Properties predicted by machine learning (not simulated directly)

## Ag3SbSe2S2 (No. 5), H in an interstitial position, under the most favorable growth conditions for the defect
ML-r²SCAN+rVV10 with HSE06 band edges results
remark: further charges may be stable
defect formation energy of the 0 charge state for E_F at the valence band edge: 1.39 eV

## CaMn(AsO4)2 (No. 12)
ML-r²SCAN+U results
E(next same-spin CB) − E(lowest CB): 0.13 eV